Estimates for ideal, clean interfaces

## Im-3m W(111) on I222 Ag2BaSnS4(010)
ML-r2SCAN+rVV10 results
remark: this method failed a lab check: work of separation
work of separation: 2.3 J/m2

## SrPd₂ (111) with a TiGe₂ (001) overlayer
ML-r2SCAN+rVV10 results
work of separation: 2.11 J/m2

## LiH (100) with a Cu₂HgSiTe₄ (001) overlayer
ML-r2SCAN+rVV10 results
work of separation: 0.52 J/m2

## Li₃As (0001) with a cubic CdS (111)A overlayer
ML-r2SCAN+rVV10 results
work of separation: 1.31 J/m2

## RbTmS₂ (101̄4) with a TiO (001) overlayer
ML-r2SCAN+rVV10 results
remark: this method failed a lab check: work of separation
work of separation: 1.64 J/m2

## VB₂ (101̄2) with a MnPd (101) overlayer
ML-r2SCAN+rVV10 results
work of separation: 3.61 J/m2

## YIr₂ (111) with a Be (101̄1) overlayer
ML-r2SCAN+rVV10 results
work of separation: 3.6 J/m2

## film of Os (0001) on LaPO₄ (010)
ML-r2SCAN+rVV10 results
remark: this method failed a lab check: a work of adhesion's change between two substrates
work of separation: 0.65 J/m2